These calculated values have been blurred a little, so none is exact

monoclinic HfO2, Y_Hf substitutional defect and a single Lu atom replacing Hf side by side by approximate HSE06 (remark: the host may rearrange around Lu_Hf–Y_Hf(+2); the host may rearrange around Lu_Hf–Y_Hf(+1)) => transition level above valence band (+2/+1) 0.01 eV